# Output of a DFT surrogate for known or invented materials

Within ML-DFT-HSE06, triclinic Ti₃BiN₃H₆S₆ in P-1, no. 2 is found to have a predicted E_gap of 1.92 eV. Within ML-HSE06, on the structure from r2SCANh, LuMgGaO4 in R3m is found to have a high-frequency dielectric constant (HSE06) of 3.40. Within ML-r2SCAN+rVV10 with HSE06 band edges, I4/mmm Pt2Si(112) on P-3m1 HfS2(0001) (remark: this method failed a lab check) is found to have an electron barrier height of 0.29 eV. A (010) slab of orthorhombic HfGeSe₄ in Cmc2₁, no. 36 was studied in ML-r2SCAN+rVV10, where its IP equals 5.31 eV. triclinic SnAg₂MnK₄Br₁₀ in P-1, no. 2 was studied in ML-r2SCAN+rVV10, where its effective mass of electrons equals 0.59 m0. orthorhombic TaSb₃P₄O₁₆ in Pnma, no. 62 was studied in ML-DFT-HSE06, where its predicted E_gap equals 4.15 eV. A Si-site vacancy (VSi) in monoclinic MgCu₃LiSi₂S₇ in Cc, no. 9 was studied in ML-DFT-HSE06 (remark: further charges may be stable), where its ε(0/-) − Ev equals 0.80 eV. monoclinic GdAg(C₂O₄)(SeO₄)·H₂O in C2/m, no. 12 was studied in ML-r2SCAN+rVV10, where its effective mass of electrons equals 7.0 m0. Within ML-DFT-r2SCAN, orthorhombic ZrHfC in Imma, no. 74 is found to have a plasma energy of 2.94 eV. Within ML-RPBE, a (111) slab of cubic Au₁₂GaMgSr₂Ba₂ in Fm-3m, no. 225 is found to have a RPBE-calculated hydrogen adsorption energy ΔE_H* of -0.01 eV. Within ML-r2SCAN+rVV10, cubic NaBr(110)/cubic ZrO₂(110) (remark: this method failed a lab check) is found to have a W_sep of 0.74 J m⁻². tetragonal Ti₂Sc₂Ca₂O in I4/mmm, no. 139 was studied in ML-DFT-r2SCAN, where its plasma energy equals 1.99 eV. Within ML-r2SCAN+rVV10 with HSE06 band edges, Fe(110) deposited on BaF₂(110) (fluorite type) is found to have an electron barrier height of 2.97 eV. Within ML-DFT-r2SCAN, orthorhombic CuNi₃La₃ in Cmcm, no. 63 is found to have a formation enthalpy of -0.23 eV atom⁻¹. Within ML-r2SCAN+rVV10 with HSE06 band edges, Ir(001) on V2O5(001) (shcherbinaite structure) is found to have an electron barrier height of 0.46 eV. Within ML-DFT-r2SCAN, OsRu2Ir in Imm2 is found to have a shear elastic modulus of 238 GPa. hexagonal FeZn₃Sr₄Si₈O₂₄ in P6₃/mmc, no. 194 was studied in ML-r2SCAN+U, where its shear elastic modulus equals 51 GPa. Within ML-r2SCAN+rVV10, rhombohedral NiSr₂Ge in R3m, no. 160 is found to have a predicted E_gap of 0.00 eV. Li on Cd's site in CuCdAlTe3 in Cm was studied in ML-r2SCAN+rVV10 with HSE06 band edges (remark: further charges may be stable), where its ε(0/-) − Ev equals 0.06 eV. Within ML-DFT-r2SCAN, orthorhombic GaPd₂Ba₂ in Immm, no. 71 is found to have a plasma energy of 3.37 eV. Within ML-DFT-r2SCAN, monoclinic AlZnBO₄ in Pc, no. 7 is found to have a formation enthalpy of -2.57 eV atom⁻¹. Within ML-DFT-r2SCAN, cubic Mo₇FeTa₁₀Hf in F-43m, no. 216 is found to have an intrinsic resistivity at 300 K of 27.7 uOhm cm. Within ML-DFT-r2SCAN, a (010) slab of orthorhombic AuGeON in Pmc2₁, no. 26 is found to have an IP of 5.89 eV. Within ML-DFT-r2SCAN, triclinic VBiPbO₅ in P1, no. 1 is found to have a clamped-ion permittivity ε∞ computed with the r2SCAN functional of 4.89.